Estimated by a model fitted to DFT

Formula; Space group; System; Functional; Remark; Result
zinc-blende GaAs; F-43m; vacancy of Ga next to interstitial vanadium (V, which isn't a vacancy); surrogate HSE06; -; binding energy E_b for (v_Ga-vanadium_i)[2-] formed from v_Ga[3-] + vanadium_i[+] (positive means attraction) 1.88 eV
baddeleyite (zirconium(IV) oxide); -; Ca_Zr–Na_Zr complex; ML-predicted HSE06; shallow levels aren't counted; (+/-) transition level above the valence band 0.74 eV
c-diindium trioxide; -; C_i–Na_i complex; estimated HSE06; shallow levels aren't counted; (3+/+) transition level below the conduction band 0.59 eV
alpha-quartz GeO2; P3121; Sb on Ge's site next to interstitial Cr; estimated HSE06; -; binding energy E_b for E_F = E_v + E_g/2 (positive means attraction) -0.91 eV
baddeleyite-type hafnium(IV) oxide; -; N_O–v_Hf complex; ML-HSE06; -; binding energy E_b for (N_O-v_Hf)[3+] formed from N_O[3+] + v_Hf[0] (positive means attraction) 5.97 eV
zinc-blende boron nitride; F-43m, no. 216; Co hopping between interstitial positions, +2 charge state; surrogate HSE06; -; migration barrier 1.97 eV
wurtzite AlN; P63mc; Br on N's site next to S on N's site; ML-predicted HSE06; -; binding energy E_b for (Br_N-S_N)[0] formed from Br_N[0] + S_N[0] (positive means attraction) 0.23 eV
4H-carborundum; P63mc, no. 186; F_Si–v_Si complex; ML-predicted HSE06; shallow levels aren't counted; (+/0) donor level below the conduction band 2 eV
wurtzite GaN; P63mc; Li on Ga's site next to a vacancy of Ga; ML-estimated HSE06; -; binding energy E_b for neutral defects (positive means attraction) 1.85 eV
elemental silicon; -; vanadium hopping between interstitial positions, -1 charge state; ML-estimated r2SCAN; -; migration barrier 1.38 eV
zinc telluride; -; He hopping between interstitial positions, neutral; ML-predicted r2SCAN; -; migration barrier 0.67 eV
Pt; Fm-3m; F migration by the vacancy mechanism, fcc, on Pt's site, paired with a vacancy of Pt; ML-estimated r2SCAN; -; migration barrier 0.81 eV
α-aluminum(III) oxide; R-3c, no. 167; C_O–Nb_Al complex; ML-HSE06; shallow levels aren't counted; (-/2-) double acceptor level below the conduction band 1.77 eV
ZrSiO4; I41/amd; vacancy of O next to interstitial Fe; surrogate HSE06; shallow levels aren't counted; (-/2-) double acceptor level above the valence band 5.87 eV
SrTiO3; I4/mcm; P migration by the interstitial mechanism, tetragonal, charge -1; ML-r2SCAN; -; migration barrier 1.19 eV
germanium; -; In_Ge–Cr_i complex; surrogate HSE06; -; binding energy E_b for (In_Ge-Cr_i)[0] formed from In_Ge[-] + Cr_i[+] (positive means attraction) 0.52 eV